Surrogate-model predictions

compound & symmetry & case & theory & remark & result \\
\hline
β-Ga2O3 & - & complex of Ca substituting for Ga and a Se_O substitution & ML-HSE06 & shallow levels aren't counted & position of the +1/-1 level above the VBM 2.01 eV \\
BN & F-43m & one Mn atom in place of a host B atom and Ga substituting for B side by side & surrogate HSE06 & shallow levels aren't counted & CBM-referenced depth of ε(+2/+1) 5.06 eV \\
HfO2 & - & Si in interstitial configuration in the -2 charge state, polar orthorhombic & ML-r2SCAN & - & rate-limiting migration barrier 1.02 eV \\
α-quartz SiO2 & - & nearest-neighbour pair of S on the O sublattice and the F-on-O substitution & ML-estimated HSE06 & - & binding energy associated with F_O(+1) + S_O(0) → F_O–S_O(+1) 0.59 eV \\
InGaZnO4 & P2/m & substitutional Sr on the Ga site and Hf at a site normally held by Zn on neighbouring sites, an ordered alloy & ML-estimated HSE06 & shallow levels aren't counted & E(+2/+1) − E_VBM 0.18 eV \\
zinc-blende ZnSe & - & interstitially diffusing F, q = +1 & ML-estimated r2SCAN & - & hopping barrier for long-range diffusion 1.04 eV \\
diamond & - & single F atom replacing C and an extra O atom between lattice sites side by side & ML-predicted HSE06 & shallow levels aren't counted & (+2/+1) level measured from the valence band maximum 0.37 eV \\
germanium & - & Be_Ge-Te_Ge pair & ML-estimated HSE06 & - & binding energy, neutral complex from neutral partners 2.85 eV \\
orthorhombic Si2N2O & - & complex of B in place of one Si atom and Cl on the N site & estimated HSE06 & shallow levels aren't counted & -1/-3 charge-state transition energy above the VBM 6.55 eV \\
β-Si3N4 & - & nearest-neighbor pair of an extra, interstitial Cr atom and P on the Si site & surrogate HSE06 & shallow levels aren't counted & thermodynamic charge transition level (+1/0) from the valence band 2.78 eV \\
alpha-quartz GeO2 & P3121 & substitutional Si on the Ge site directly beside an extra Mn atom between lattice sites & estimated HSE06 & shallow levels aren't counted & 0/-1 ionization level above the VBM 5.12 eV \\
tetragonal ZrO2 & - & Ti on interstitial sites in charge state +1 & surrogate r2SCAN & - & kinetic barrier to long-range diffusion 1.89 eV \\